Surrogate-model predictions

* InGaZnO4 in P2/m, Hf on Ga's site next to interstitial vanadium (V, which isn't a vacancy), an ordered alloy: ML-HSE (remark: shallow levels aren't counted) (4+/3+) thermodynamic transition level above the valence band edge 1.4 eV
* α-Al2O3, K substituting for Al with a single Ni interstitial as its nearest neighbour: ML-HSE06 (remark: shallow levels aren't counted) transition level above valence band (+2/+1) 1.01 eV
* β-Ga2O3, Be on Ga's site next to La on Ga's site: ML-estimated HSE06 (remark: shallow levels aren't counted) transition level above valence band (0/-1) 1.41 eV
* α-quartz SiO2, one Sr atom in place of a host Si atom directly beside the Se-on-O substitution: estimated HSE06 (remark: shallow levels aren't counted) +2/+1 thermodynamic level (from VBM) 1.49 eV
* monoclinic ZrO2 in P21/c, Ga-on-Zr substitution and the Be interstitial side by side: ML-estimated HSE06 (remark: shallow levels aren't counted) +1/-1 charge-state transition energy above the VBM 4.46 eV
* 4H-SiC in P63mc, first-neighbour pair formed by interstitial Cu and an extra Cu atom between lattice sites: surrogate HSE06 (remark: shallow levels aren't counted) ε(+2/0) referenced to the valence band edge 1.98 eV
* wurtzite ZnO, Ni interstitial beside an I_O substitution: ML-estimated HSE06 (remark: shallow levels aren't counted) transition level for +2/+1 relative to the VBM 1.71 eV
* wurtzite GaN, complex of the Ba_Ga substitutional defect and P on the N sublattice at nearest-neighbour separation: surrogate HSE06 (remark: shallow levels aren't counted) ε(0/-1) referenced to the valence band edge 1.47 eV